Surrogate-model predictions

- monoclinic HfO2, (W(Hf)–Li(i)) defect complex: ML-predicted HSE06 (remark: shallow levels aren't counted) (0/2-) CTL above the VBM 5.14 eV
- 4H-SiC (P63mc, hexagonal), (Al(C)–Ge(Si)) defect complex: estimated HSE06 (remark: shallow levels aren't counted) (2+/1+) CTL above the VBM 0.36 eV